Calculated results with some random noise added

Formula & Case & Theory & Remark & Pair binding energy (Mg_Hf(0) + Li_i(+1) → Mg_Hf–Li_i(+1)) [eV] \\
\hline
m-HfO2 & nearest-neighbor pair of a Li_i interstitial and substitutional Mg on the Hf sublattice & approximate HSE06 & the host may rearrange around Mg_Hf–Li_i(+1) & 0.67 \\